Estimated by a model fitted to DFT

wurtzite GaN (P63mc), interstitial O atom adjacent to Ta at a site normally held by Ga
functional: ML-HSE06
remark: shallow levels aren't counted
(+2/0) level measured from the valence band maximum: 1.63 eV

β-Ga2O3, interstitial Cu directly beside interstitial O
functional: ML-estimated HSE06
pair binding energy (Cu_i(+1) + O_i(-2) → Cu_i–O_i(-1)): 1.46 eV

bixbyite In2O3, Zr atom at an interstitial site [+2]
functional: ML-predicted r2SCAN
kinetic barrier to long-range diffusion: 1.92 eV

4H-SiC (P63mc), nearest-neighbour pair of Al at a site normally held by Si and the Te_Si substitutional defect
functional: ML-estimated HSE06
association energy for Al_Si(-1) + Te_Si(0) → Al_Si–Te_Si(-1): 0.16 eV

Ta, I substituting Ta and migrating via a Ta vacancy, bcc
functional: estimated r2SCAN
migration barrier: 1.22 eV

Cu2O (Pn-3m), Br_i with charge -1, cuprite
functional: surrogate r2SCAN
hopping barrier for long-range diffusion: 0.26 eV

ZnS, Zn-site W with an adjacent Zn vacancy in charge state -2, zinc-blende
functional: ML-estimated r2SCAN
hopping barrier for long-range diffusion: 1.69 eV

diamond, interstitial Be atoms in charge state +2
functional: ML-r2SCAN
migration energy: 1.21 eV

α-Al2O3 (R-3c), empty O lattice site as a nearest neighbour of substitutional Be on the Al site
functional: ML-predicted HSE06
association energy for Be_Al(0) + v_O(+2) → Be_Al–v_O(+2): 1.25 eV

c-BN, complex formed by a vanadium interstitial defect and a La-for-B substitution
functional: estimated HSE06 hybrid DFT
binding energy (positive if they attract) (Fermi level at the conduction band's bottom): 1.44 eV

zinc-blende GaSb, Zn on the Ga site beside Na at a Ga site
functional: ML-estimated HSE06
remark: shallow levels aren't counted
0/-1 thermodynamic level below the CBM: 0.66 eV

monoclinic InGaZnO4 (IGZO) (P2/m), In-site Si next to a vanadium interstitial, atomically ordered alloy
functional: ML-hybrid DFT (HSE06)
remark: shallow levels aren't counted
triple donor level (2+/3+) below Ec: 0.89 eV

germanium, mobile interstitial P [+1]
functional: surrogate r2SCAN
energy barrier for diffusion (excluding formation): 0.41 eV

monoclinic ZrO2 (P21/c), one In atom in place of a host Zr atom in the first coordination shell of one Ba atom in place of a host Zr atom
functional: ML-predicted HSE06
charge-neutral pair binding energy: 1.06 eV

ceria (CeO2), Ba_Ce-F_O complex
functional: ML-predicted HSE06
defect-pair binding energy for Ba_Ce(-2) + F_O(+1) → Ba_Ce–F_O(-1): 0.6 eV

diamond cubic Si (Fd-3m), Cu_Si-Li_i pair
functional: estimated HSE06
binding energy (positive if they attract) (between neutral defects): 1.42 eV

β-Si3N4, C_Si-Mg_Si pair
functional: surrogate HSE06
binding energy (positive if they attract) (between neutral defects): 1.6 eV

molybdenite (MoS2) (P63/mmc), complex of a nitrogen atom occupying a sulfur site and yttrium in place of one molybdenum atom
functional: ML-HSE06
remark: shallow levels aren't counted
-1/-2 ionization level above the VBM: 0.74 eV

2H-AlN, Ge_Al substitution next to antimony on the aluminum site
functional: estimated HSE06
remark: shallow levels aren't counted
-1/-2 level relative to the VBM: 5.55 eV

HfO2 (Pca21), C on interstitial sites in charge state 0, polar orthorhombic
functional: ML-estimated HSE06
diffusion barrier: 1.37 eV

SiGe, ordered as zinc blende (the real alloy is random), substitutional Nb on the Ge sublattice next to a H atom at an interstitial site
functional: ML-estimated HSE06
energy gain upon Nb_Ge(+1) + H_i(-1) → Nb_Ge–H_i(0): 1.05 eV

α-SnO (P4/nmm), complex of hafnium at a tin site and a Li_i interstitial
functional: surrogate HSE06
binding energy (positive if they attract) (Fermi level at mid-gap): 0.06 eV

bixbyite Y2O3, complex of the Hf_Y substitutional defect and C occupying one Y site at nearest-neighbour separation
functional: ML-estimated HSE06
binding energy of the -4 complex: 1.64 eV

bixbyite Sc2O3, nearest-neighbor pair of Si at a Sc site and Ca in place of one Sc atom
functional: estimated HSE06
remark: shallow levels aren't counted
transition level below conduction band (+2/+1): 5.27 eV